Machine-learning estimates, not calculations

{"formula": "quartz-type GeO2", "case": "Mg_Ge-H_i complex", "xc": "ML-HSE06", "neutral binding energy [eV]": 4.52}
{"formula": "YF3", "sg": "Pnma", "case": "substitutional S on the F sublattice diffusing with a F vacancy with charge -2, orthorhombic", "xc": "ML-predicted r2SCAN", "energy barrier for diffusion (excluding formation) [eV]": 2.08}
{"formula": "wurtzite BeO", "case": "F_O substitution paired with P replacing a Be atom", "xc": "ML-predicted HSE06", "defect-pair binding energy for F_O(+1) + P_Be(-1) → F_O–P_Be(0) [eV]": 2.51}
{"formula": "HfO2", "sg": "Pca21", "case": "F on O's site next to interstitial K", "xc": "estimated HSE06", "stabilization energy of the pair in F_O(+1) + K_i(+1) → F_O–K_i(+2) [eV]": -0.08}